Approximate values from a learned model for possibly hypothetical materials.

Q: What does ML-r2SCAN give for TiGdZn2O6 (No. 146)?
A: The E_f is -2.5 eV/atom.